Formula, Functional, Remark, Unrelaxed W_sep [J/m2]
"CoTa on an Al₂O₃ substrate, interfacial oxygen 2 nm⁻²", ML-r²SCAN, a learned potential made the glass, 2.6
crystalline IrAl on an Al₂O₃ substrate, ML-r²SCAN, a learned potential made the glass, 2.4
Re₃Y on a ZrO₂ substrate, ML-r²SCAN, a learned potential made the glass, 3.6
NiY on amorphous SiO2, ML-r²SCAN, a learned potential made the glass, 2.2